Read every value below as a machine-learned estimate of what the stated method would give, not as a calculation or measurement. Some random noise has been added.

[surrogate r2SCAN] The relaxed adhesion energy (work per area to split the interface, minimized over which surface keeps the impurity) for NiAl(110) deposited over 10.8 atoms of Zr per square nanometre on YF3(010) (β-YF3 structure) (remark: not checked against measurements) is about 0.82 J/m2.
With surrogate r2SCAN, the work of separation (relaxed, with the impurity staying on whichever surface gives the lower energy) for baddeleyite-type HfO2(-111) covered first with Mn at a coverage of 1/4 ML and then with Cu(001) (remark: not checked against measurements) is 1.0 J/m2.
[surrogate r2SCAN+rVV10] The relaxed work of separation for Au(111) in contact with NiSi2(110) (fluorite structure) across an interface containing 12.2 atoms of Al per square nanometre (remark: this method has passed no lab check, and failed one on pairs that react) is 2.47 J/m2.
For the interface between Ir(111) and V-ended VB2(0001) (aluminium diboride structure) containing B at a dose of 9.3e14 cm^-2 (remark: not checked against measurements), surrogate r2SCAN gives the relaxed work of adhesion as 4.5 J/m².
For W(110) on Hf-ended aluminium diboride-type HfB2(0001) with 3.5e14 F atoms per square centimetre where the two meet (remark: not checked against measurements), the surrogate r2SCAN work of adhesion (energy per area to part the interface into relaxed surfaces, leaving the impurity where the energy is lower) is about 2.6 J/m².
The work of separation (relaxed, with the impurity staying on whichever surface gives the lower energy) that surrogate r2SCAN+rVV10 assigns to the Ag(001)/HfGeO4(001) (scheelite structure) junction incorporating Cl at a dose of 1.4e15 cm^-2 (remark: this method failed a lab check: a work of adhesion's change between two substrates) is 0.3 J/m2.
System: Mo(110) in contact with anti-anatase-type Mo2N(001) across an interface containing F at a dose of 1.0e15 cm^-2 (remark: not checked against measurements); functional: surrogate r2SCAN; relaxed work of separation (impurity left on the energetically preferred surface): 1.1 J/m2.
Q: What is the surrogate r2SCAN+rVV10 relaxed work of separation (impurity left on the energetically preferred surface) for RuAl(110) deposited over an amount of O equivalent to 0.43 ML on aluminium diboride-type ScB2(10-11) (remark: this method has passed no lab check, and failed one on pairs that react)? A: 1.1 J/m².
Within the surrogate r2SCAN approximation, the relaxed work of adhesion for Pt(111) in contact with Ga-ended Ti2GaC(0001) (211 MAX structure) across an interface containing S at an areal density of 3.5 nm^-2 (remark: not checked against measurements) takes the value 1.49 J/m².
